* Pt6NbMg4La13 (#123): ML-r2SCAN estimated band gap 0.00 eV
* amorphous SiO2/HfO2 with an oxide layer of 75% Y and 25% Pa: ML-r2SCAN (remark: a learned potential made the glass; this method failed a lab check; the HfO2 is largely crystalline) threshold shift -0.267 V
* (111)-oriented Ag3Mn surface (#221): ML-BEEF-vdW, on RPBE's structures adsorption energy of H by BEEF-vdW 0.09 eV
* Gd3Si5/GaAs (001) stack: ML-r2SCAN interface energy -0.19 J/m²
* a-Ge31S30Se39: ML-r²SCAN+rVV10 (remark: a learned potential made the glass) formation energy -0.21 eV/atom
* NiTl2Te3 (#63): ML-HSE06 estimated band gap 0.00 eV
* LiSbF6 (lithium antimony hexafluoride) (#148), silicon on the antimony site (SiSb): ML-HSE06 (remark: further charges may be stable) transition level above valence band (+1/0) 1.78 eV
* Al4SbP3 (#215), migration of the aluminum interstitial, ion charge: 3, path: the easiest: ML-HSE06 on a learned potential's paths migration barrier 1.00 eV
* NaTaO3/LaAl0.25In0.75O3 interface, pseudomorphic on KTa0.25Sb0.75O3(001): an ML model of a dielectric-dependent hybrid + SOC (remark: this method failed a lab check) hole barrier from the first layer into the second -0.36 eV
* InNbAs2O8 (#71): ML-r2SCAN mean electron effective mass 1.41 m_e
* MgFe2O4 (magnesium ferrite) (#12), calculated at 300 K: ML-r²SCAN+U isotopically pure lattice thermal conductivity 16.3 W/(m K)
* film of crystalline TaTi on amorphous HfO2, with 2 O/nm² at the interface: ML-r2SCAN (remark: a learned potential made the glass; this method failed a lab check) effective work function 3.71 eV
* MoS2 (R3m), N on S's site: ML-r²SCAN+rVV10 with HSE06 band edges (remark: further charges may be stable) transition level above valence band (0/-1) 0.10 eV
* (10-2)-oriented Al4Nb6Mg9Th2Sr5O39 surface (#4), from the bulk band edges: ML-HSE06 ionization energy 7.07 eV
* Ta2B/AlSb (110) stack: ML-r²SCAN with HSE06 band edges (remark: this method failed a lab check) electron barrier 0.78 eV
* SnZnCu2Se2S2 (#31), aluminum on the zinc site (AlZn), at the chemical potential limit most favorable to the defect: ML-r²SCAN with HSE06 band edges (remark: further charges may be stable) formation energy with Fermi level in mid gap 0.50 eV
* Mg3Sc9InCo3C4 (Pmc21), (011) surface: ML-RPBE adsorption energy of CO by RPBE -1.98 eV
* Ni2YFe6Sb6 (I4/mmm): ML-r2SCAN estimated band gap 0.00 eV
* Rb3Ti2Cr3O11 (C2/c): ML-r2SCAN mean lattice thermal conductivity with one isotope of each element at 300 K by the Boltzmann equation in r2SCAN 3.02 W/(m K)
* CaGeP2O8 (#2): ML-r2SCAN static dielectric constant 9.4
* hexagonal WC (10-10) on a hexagonal MoTe2 (0001) substrate: ML-r²SCAN+rVV10 (remark: this method failed a lab check) work of separation 0.51 J/m²
* AlPd4BaSi2 (#123): ML-r2SCAN estimated band gap 0.00 eV
* Cu2MnGeTe2S2 (Fmm2), (131) surface: ML-r2SCAN surface energy 0.37 J/m2
* PtIrCr2 (#164): ML-r2SCAN (remark: without LO-TO splitting) highest zone-center phonon frequency 248 cm-1
* BaZn4Ge2Pt6 (#176): ML-r2SCAN formation energy -0.60 eV/atom
* Ti host with Ca solute at T = 600 K: ML-r2SCAN free energy of segregation to grain boundaries -0.32 eV
* (121)-oriented braggite Pt3PdS4 surface: ML-r2SCAN ionization energy 5.65 eV
* NiCaO2 (#166): ML-r2SCAN hole mass 2.57 m_e
* Ba2Mn (R-3m), Ba and Mn on each other's sites, charge: 0: ML-r²SCAN+rVV10 energy to exchange two nearby atoms 1.97 eV
* (0001)-oriented GdSr2O3 surface (#164): ML-r2SCAN surface energy 0.80 J/m2
* Hf2Zn2CuSi16Rh11 (Fm-3m): ML-r²SCAN, quasi-harmonic to first order mean linear thermal expansion at 300 K by r2SCAN 9.3 10⁻⁶/K
* (111)-oriented B2Cd2Po3 surface (#12): ML-r²SCAN+rVV10 surface energy 0.29 J/m2